{"compound": "CsSmCdS3", "space_group": "Cmme", "system": "Cs migration by the vacancy mechanism, charge: 2, path: the easiest", "method": "ML-r2SCAN on a learned potential's paths", "migration barrier [eV]": 0.86}
{"compound": "pentahydrite (MgSO₄·5H₂O)", "system": "S vacancy diffusion, ion charge: 1, path: the easiest", "method": "ML-HSE06 on a learned potential's paths", "migration barrier [eV]": 1.91}
{"compound": "CaNi₃Sn₂", "space_group": "P6₃/mmc", "system": "Ni vacancy diffusion, path: the easiest", "method": "ML-r2SCAN on a learned potential's paths", "migration barrier [eV]": 1.03}
{"compound": "AlSO2Cl3", "space_group": "P-1", "system": "S migration by the interstitial mechanism, charge: 2, path: the easiest", "method": "ML-r2SCAN on a learned potential's paths", "migration barrier [eV]": 0.61}
{"compound": "TbDyS", "space_group": "P4/nbm", "system": "S migration by the vacancy mechanism, path: the easiest", "method": "ML-r2SCAN on a learned potential's paths", "migration barrier [eV]": 2.37}
{"compound": "SrTi4O9", "space_group": "Pmmn", "system": "Sr migration by the interstitial mechanism, charge: 2, path: the easiest", "method": "ML-HSE06 on a learned potential's paths", "migration barrier [eV]": 2.99}
{"compound": "Sc", "space_group": "Fd-3m", "system": "Sc vacancy diffusion, path: the easiest", "method": "ML-r2SCAN on a learned potential's paths", "migration barrier [eV]": 0.51}
{"compound": "Sr₂ZrTe₄", "space_group": "I4/mmm", "system": "Te vacancy diffusion, ion charge: -2, path: the easiest", "method": "ML-r2SCAN+rVV10 on a learned potential's paths", "migration barrier [eV]": 0.65}
{"compound": "Ta₂O₂N", "space_group": "P-6m2", "system": "O hopping between interstitial positions, path: the easiest", "method": "ML-r2SCAN on a learned potential's paths", "migration barrier [eV]": 1.26}
{"compound": "KCuTiTe3", "space_group": "Cmcm", "system": "Te migration by the interstitial mechanism, path: the easiest", "method": "ML-r2SCAN+rVV10 on a learned potential's paths", "migration barrier [eV]": 0.23}
{"compound": "La₃AgCS₇", "space_group": "P6₃", "system": "Ag hopping between interstitial positions, ion charge: 1, path: the easiest", "method": "ML-r2SCAN on a learned potential's paths", "migration barrier [eV]": 0.19}
{"compound": "BiNb₂O₇", "space_group": "Pc", "system": "Nb vacancy diffusion, ion charge: 2, path: the easiest", "method": "ML-r2SCAN+rVV10 on a learned potential's paths", "migration barrier [eV]": 2.50}